Surrogate-model predictions for known or invented materials.

1. non-crystalline WBaAlP (atomic ratio W:Ba:Al:P = 46:21:13:20): ML-r²SCAN (remark: a learned potential made the glass) mass per unit volume 8.8 g cm⁻³
2. amorphous Sb25Ge30Ga18S27: ML-r²SCAN+rVV10 (remark: a learned potential made the glass) mass per unit volume 4.8 g cm⁻³
3. La–Mg–O glass (29.8 at.% La, 12.8 at.% Mg and 57.4 at.% O): ML-r²SCAN+rVV10 (remark: a learned potential made the glass) mass per unit volume 5.6 g cm⁻³
4. amorphous Ga6Se48Te46: ML-r²SCAN+rVV10 (remark: a learned potential made the glass) mass per unit volume 5.1 g cm⁻³
5. non-crystalline CoZnB (atomic ratio Co:Zn:B = 68:7:25): ML-r²SCAN (remark: a learned potential made the glass) mass per unit volume 8.2 g cm⁻³
6. Ta–Mg–O glass (22.7 at.% Ta, 10.2 at.% Mg and 67.1 at.% O): ML-r²SCAN+rVV10 (remark: a learned potential made the glass) mass per unit volume 7.0 g cm⁻³
7. Al–Hf–O glass (25.1 at.% Al, 12.4 at.% Hf and 62.5 at.% O): ML-r²SCAN+rVV10 (remark: a learned potential made the glass) mass per unit volume 5.7 g cm⁻³
8. amorphous Hf52La48 oxide: ML-r²SCAN+rVV10 (remark: a learned potential made the glass) mass per unit volume 7.8 g cm⁻³
9. GeSiSe glass (atomic ratio Ge:Si:Se = 12:76:12): ML-r²SCAN+rVV10 (remark: a learned potential made the glass) mass per unit volume 3.5 g cm⁻³
10. Ca–Si–O–N glass (24.1 at.% Ca, 20.6 at.% Si, 35.4 at.% O and 19.9 at.% N): ML-r²SCAN+rVV10 (remark: a learned potential made the glass) mass per unit volume 2.9 g cm⁻³
11. Al–Ge–B–Y–O glass (20.8 at.% Al, 7.3 at.% Ge, 6.2 at.% B, 4.2 at.% Y and 61.5 at.% O): ML-r²SCAN+rVV10 (remark: a learned potential made the glass) mass per unit volume 3.6 g cm⁻³
12. amorphous Sb90Sn7P3 oxide: ML-r²SCAN+rVV10 (remark: a learned potential made the glass) mass per unit volume 5.6 g cm⁻³